crystal  space group  case  functional  remark  result
Si₀.₉₆₈₇₅Sn₀.₀₃₁₂₅/Si₀.₀₃₁₂₅Ge₀.₈₄₃₇₅Sn₀.₁₂₅ heterostructure (substrate: Si(001))  -  -  ML-HSE06 with spin–orbit coupling  this method failed a lab check  conduction-band offset (Si₀.₀₃₁₂₅Ge₀.₈₄₃₇₅Sn₀.₁₂₅ minus Si₀.₉₆₈₇₅Sn₀.₀₃₁₂₅) 0.25 eV
monolayer MoS2 on CoSi2(111)  -  -  ML-r²SCAN+rVV10  -  rigid work of separation 0.37 J m-2
Ca3In2Ag6Ge  I-4m2  -  ML-r2SCAN  -  room-temperature resistivity 35.6 μΩ-cm
trigonal Ta₂Sc₃Se₂S₂  P3̄m1, #164  -  ML-r²SCAN+rVV10  -  G-modulus 63 GPa
RhPb on Si(111)  -  -  ML-r²SCAN with HSE06 band edges  this method failed a lab check  n-SBH 0.59 eV
orthorhombic Co₃SrK₆P₂O₁₅  Cmme, #67  -  ML-HSE06  -  high-frequency relative permittivity 3.03
orthorhombic ZnBaOSe(001)  Cmcm, #63  from the bulk band edges  ML-r2SCAN  -  ionisation energy 4.16 eV
I41/a CaZnF4(001) on P-421m AgYTe2(100)  -  -  ML-r²SCAN+rVV10  this method failed a lab check  work of interfacial separation 0.76 J m-2